# Learned estimates of DFT results for known or invented materials (not calculations)

We ran ML-r2SCAN on the LaSbSe4Sr4(001) surface [#87] and found that its surface energy per unit area is 0.4 J/m².
When the Cr3RuY2(01-12) surface [#166] is calculated with ML-PBEsol, the surface energy per unit area is 1.9 J/m².
We ran ML-r2SCAN on the C3HfTa2(011) surface [#71] and found that its surface energy per unit area is 2.9 J/m².
We ran ML-PBEsol on the BIn4(010) surface [#65] and found that its surface energy per unit area is 0.4 J/m².
When the AlLi3P2(100) surface [#64] is calculated with ML-r2SCAN, the surface energy per unit area is 0.6 J/m².
When the BaCaGeHg(201) surface [#129] is calculated with ML-r2SCAN, the surface energy per unit area is 0.6 J/m².
We ran ML-r2SCAN on the Al3Er2Ge9(101) surface [#63] and found that its surface energy per unit area is 0.9 J/m².
When the Ba4Mo2O(116) surface [#139] is calculated with ML-r2SCAN+rVV10, the surface energy per unit area is 0.4 J/m².